Estimates, from a fitted model

# ML-estimated Debye θ [K]; ML-estimated Young's modulus [GPa]; ML-estimated bulk modulus [GPa]
S$_5$TaTl 170, 32.0, 24.3
Ge$_6$LuV$_6$ 500, 251, 156
Im-3 LaOs$_4$Sn$_{12}$ 260, 128, 102
BMo3 550, 394, 298
CuSi 430, 157, 119
AuNbRhTaY 250, 162, 157
NbTaTe 220, 100, 73
Cd$_2$HgO$_3$ 200, 54, 94
I4/mmm O$_2$P$_2$Ru$_3$Sr$_2$ 330, 157, 102
Sn0.97Ge0.03F4 340, 76, 35.9
Pr$_{0.4}$Sc$_{0.6}$MnSi 410, 152, 94
Al0.97Ga0.03N 940, 317, 209
LiS$_2$Sm 310, 73, 49.5
DyAl2Pt2 220, 104, 142
Sr$_2$CuTe$_{0.86}$W$_{0.14}$O$_6$ 390, 143, 129
NaSr2NCl2 290, 63, 42.8
SnSr$_2$Zr 210, 54, 37.6
CaNbTa 210, 85, 86
Ta1.6Ru0.4 290, 237, 227
C$_2$SiW$_5$ 390, 371, 333
AlRh$_2$Zr 350, 192, 192
HfMoNbTiZr 230, 112, 126
GeMnSeTe 180, 39.7, 36.7
Pm-3m Co$_{1.6}$Ba$_{0.4}$ 230, 79, 78
Gd2LiO3 400, 169, 125
Ir$_{0.91}$Pt$_{1.96}$Pd$_{0.04}$ 290, 269, 306
Lu$_{0.06}$Er$_{0.94}$Cd 210, 81, 65
Mn$_{0.85}$Cu$_{0.15}$ 400, 162, 98
Al$_{43}$Ti$_4$Y$_6$ 480, 139, 91
BaFe$_2$Ge$_9$ 300, 112, 80
CeSb$_6$ 190, 64, 50
BaIrSn$_3$ 220, 86, 70